compound & symmetry & method & energy at which direct absorption first reaches 10 per micrometre [eV] \\
\hline
ScTbS$_{3}$ & Pnma & ML-r²SCAN shifted to the HSE06 gap & 3.4 \\
C$_{3}$H$_{5}$BrCuN$_{3}$P & P2$_{1}$/c & ML-r²SCAN+rVV10 shifted to the HSE06 gap & 4.1 \\
Ag$_{3}$Zr$_{4}$Ho$_{2}$Fr$_{3}$S$_{14}$ & P2$_{1}$/c & ML-r²SCAN shifted to the HSE06 gap & 3.0 \\
Cr$_{4}$Y$_{3}$PrO$_{12}$ & Pm & ML-r²SCAN+U shifted to the HSE06 gap & 5.2 \\